| Formula | Method | Remark | Electron barrier [eV] |
|---|---|---|---|
| Pm-3m SmRh(110) on F-43m GaAs(110) | ML-r2SCAN+rVV10 with HSE06 band edges | this method failed a lab check; 4f levels left out | 0.56 |
| cubic YSb(100)/monoclinic CaGa4O7(110) interface, fit 2 | ML-r2SCAN+rVV10 with HSE06 band edges | this method failed a lab check | 0.55 |
| cubic Ag(111)/orthorhombic BaPdS2(110) interface | ML-r2SCAN+rVV10 with HSE06 band edges | this method failed a lab check | 0.08 |
| cubic Co2MnGe(100)/cubic AgSbF6(100) interface | ML-r2SCAN+rVV10 with HSE06 band edges | this method failed a lab check | 0.32 |
| cubic LaRh2(110)/orthorhombic PrScO3(100) interface | ML-r2SCAN+rVV10 with HSE06 band edges | this method failed a lab check; 4f levels left out | 2.23 |
| hexagonal ThNi2(10-10)/TiO2(110) [P42/mnm] interface | ML-r2SCAN+rVV10 with HSE06 band edges | this method failed a lab check | 0.32 |
| P4/mmm FePt(001) on R-3m TlBiTe2(10-14) | ML-r2SCAN+rVV10 with HSE06 band edges | this method failed a lab check | -0.38 |
| cubic HoHg(110)/orthorhombic RuGa2(010) interface | ML-r2SCAN+rVV10 with HSE06 band edges | this method failed a lab check; 4f levels left out | 0.79 |
| C2/m CuAl(001) on Fm-3m CaSe(100) | ML-r2SCAN+rVV10 with HSE06 band edges | this method failed a lab check | 0.92 |
| cubic YZn(110)/monoclinic Bi2Ti4O11(100) interface | ML-r2SCAN+rVV10 with HSE06 band edges | this method failed a lab check | 0.32 |
| tetragonal Ti5Te4(110)/rhombohedral Sb2Te3(0001) interface | ML-r2SCAN+rVV10 with HSE06 band edges | this method failed a lab check | -0.34 |
| orthorhombic Nb2B3(010)/orthorhombic CaPtO3(010) interface | ML-r2SCAN+rVV10 with HSE06 band edges | this method failed a lab check | 0.84 |
| cubic Rh2P(111)/hexagonal BaAgSb(0001) interface | ML-r2SCAN+rVV10 with HSE06 band edges | this method failed a lab check | 0.84 |
| cubic Co2FeGa(110)/rhombohedral Ga2O3(01-12) interface | ML-r2SCAN+rVV10 with HSE06 band edges | this method failed a lab check | 1.16 |
| P6/mmm YB2(10-11) on F-43m BeSe(110) | ML-r2SCAN+rVV10 with HSE06 band edges | this method failed a lab check | 1.33 |
| cubic Au(111)/cubic CaO(100) interface, fit 2 | ML-r2SCAN+rVV10 with HSE06 band edges | this method failed a lab check | 3.58 |
| hexagonal Zn(0001)/tetragonal La2O2Te(101) interface, fit 4 | ML-r2SCAN+rVV10 with HSE06 band edges | this method failed a lab check | 1.77 |
| cubic Au(110)/trigonal Mg3Sb2(10-11) interface | ML-r2SCAN+rVV10 with HSE06 band edges | this method failed a lab check | 0.29 |
| R3m NiS(11-20) on Ibam SiS2(110) | ML-r2SCAN+rVV10 with HSE06 band edges | this method failed a lab check | 2.07 |
| cubic PrMg(100)/rhombohedral NaLuS2(10-14) interface | ML-r2SCAN+rVV10 with HSE06 band edges | this method failed a lab check; 4f levels left out | 0.32 |
| Pnma TiB(101) on Fm-3m CdO(100) | ML-r2SCAN+rVV10 with HSE06 band edges | this method failed a lab check | -1.07 |
| orthorhombic V2B3(010)/cubic Sc2O3(110) interface | ML-r2SCAN+rVV10 with HSE06 band edges | this method failed a lab check | 1.45 |
| orthorhombic NiSi(001)/HfO2(011) [Pbca] interface | ML-r2SCAN+rVV10 with HSE06 band edges | this method failed a lab check | 1.70 |
| R32 Ni3Se2(10-11) on I-42d CuPN2(100) | ML-r2SCAN+rVV10 with HSE06 band edges | this method failed a lab check | 2.24 |
| P63/mmc Dy(0001) on I-42m Ag2BaGeS4(110) | ML-r2SCAN+rVV10 with HSE06 band edges | this method failed a lab check; 4f levels left out | 0.30 |
| orthorhombic Ag3Sn(001)/cubic Si(111) interface | ML-r2SCAN+rVV10 with HSE06 band edges | this method failed a lab check | 0.67 |
| cubic Al(100)/rhombohedral MgCN2(01-12) interface | ML-r2SCAN+rVV10 with HSE06 band edges | this method failed a lab check | 2.02 |
| hexagonal ZrTe(10-11)/rhombohedral CaSnF6(01-12) interface | ML-r2SCAN+rVV10 with HSE06 band edges | this method failed a lab check | 0.48 |
| Fm-3m Al(100) on P-3m1 La2O2Se(01-11) | ML-r2SCAN+rVV10 with HSE06 band edges | this method failed a lab check | 0.94 |
| Pnma NiSi(001) on Pnma Ca3AsN(001), fit 2 | ML-r2SCAN+rVV10 with HSE06 band edges | this method failed a lab check | 1.01 |
| Fm-3m Rh(111) on P63mc AlN(11-20) | ML-r2SCAN+rVV10 with HSE06 band edges | this method failed a lab check | 3.21 |
| Pm-3m LaPd3(111) on C2/m SbS2(10-1) | ML-r2SCAN+rVV10 with HSE06 band edges | this method failed a lab check | 0.60 |